Estimated by a model fitted to DFT

With estimated r2SCAN+rVV10, we obtain for α2-Ti₃Al(101̄0) deposited on rhombohedral RbLaS₂(0001) (remark: this method failed a lab check: work of separation) an ideal work of separation (W_sep) of 0.31 J m-2. Calculations on bcc K(110) deposited on hexagonal Ru(101̄1) with estimated r2SCAN+rVV10 yield an ideal work of separation (W_sep) of 1.23 J m-2. With estimated r2SCAN+rVV10, we obtain for cubic SrF₂(110) deposited on rhombohedral KSmS₂(101̄4) an ideal work of separation (W_sep) of 0.79 J m-2. With estimated r2SCAN+rVV10, we obtain for the Sn(100)/shcherbinaite-type V₂O₅(001) interface (remark: this method failed a lab check: a work of adhesion's change between two substrates) a separation work of 0.65 J m-2. With estimated r2SCAN+rVV10, we obtain for P-6m2 WC(10-11) on Pmn21 Cu2ZnSiS4(010) (remark: this method failed a lab check: work of separation) an ideal work of separation (W_sep) of 1.86 J m-2. With estimated r2SCAN+rVV10, we obtain for NaCl-type ThGe(100) deposited on tetragonal InGaAs₂(100) [zincblende (110)] (remark: this method failed a lab check: work of separation) an ideal work of separation (W_sep) of 1.13 J m-2. Calculations on cubic YZn(110) deposited on tetragonal TaAs(103) with estimated r2SCAN+rVV10 yield an ideal work of separation (W_sep) of 2.62 J m-2. With estimated r2SCAN+rVV10, we obtain for wurtz-stannite AgCd₂GaS₄(010) deposited on rhombohedral ZnPdF₆(0001) an ideal work of separation (W_sep) of 0.96 J m-2. With estimated r2SCAN+rVV10, we obtain for cubic ScS(100) deposited on orthorhombic Cs₂Se₃(010) (remark: this method failed a lab check: work of separation) an ideal work of separation (W_sep) of 0.71 J m-2. Calculations on Pm-3m Ba3SnO(100) on Fm-3m Li2Te(111) with estimated r2SCAN+rVV10 (remark: this method failed a lab check: work of separation) yield an ideal work of separation (W_sep) of 0.87 J m-2. With estimated r2SCAN+rVV10, we obtain for hexagonal TaB₂(101̄1) deposited on bcc Li(111) an ideal work of separation (W_sep) of 2.23 J m-2. Calculations on rhombohedral NiTiO₃(101̄1) deposited on α-ZnAl₂S₄(100) with estimated r2SCAN+rVV10 yield an ideal work of separation (W_sep) of 1.13 J m-2.